Estimated by a model fitted to DFT

Crystal, Symmetry, System, Functional, Remark, Result
ZrSiO4, "I41/amd, #141", Ge-for-Si substitution adjacent to a Ta-for-Si substitution, ML-estimated DFT-HSE06, -, "binding energy (neutral pair from neutral constituents, isolated defects minus complex) 0.09 eV"
Ge, Fd-3m, "Hf migration by the interstitial mechanism, diamond-cubic, charge +1", ML-estimated DFT-r2SCAN, -, migration barrier 1.67 eV
zinc-blende GaP, F-43m, interstitial F next to interstitial Na, ML-DFT-HSE06, shallow levels aren't counted, (2+/0) level relative to the valence band maximum 0.05 eV
beta-Ga2O3, "C2/m, #12", Ge-for-Ga substitution adjacent to N in an interstitial position, surrogate DFT-HSE06, -, "binding energy (EF at the CBM, isolated defects minus complex) 0.63 eV"
zinc-blende InP, -, As-for-In substitution adjacent to a W-for-In substitution, ML-estimated DFT-HSE06, shallow levels aren't counted, (2+/+) level's depth below the conduction band minimum 0.62 eV
periclase (MgO), -, magnesium divacancy, ML-estimated DFT-HSE06, shallow levels aren't counted, acceptor ionization energy (0/−) 1.01 eV
rutile GeO2, "P42/mnm, #136", Sc-for-Ge substitution adjacent to Co in an interstitial position, ML-predicted DFT-HSE06, -, "binding energy (Sc_Ge′ + Co_i^• ⇌ (Sc_Ge–Co_i)^×, isolated defects minus complex) 0.78 eV"
monoclinic HfO2, "P21/c, #14", In-for-Hf substitution adjacent to Cr in an interstitial position, ML-predicted DFT-HSE06, shallow levels aren't counted, (2+/+) level relative to the valence band maximum 2.45 eV